# A fitted model's guesses for known or invented materials (not simulated directly)

[ML-r2SCAN+SOC] Ce1 Fe3 Rb3 S8 [No. 166]: E_g (r2SCAN+SOC) = 0.59 eV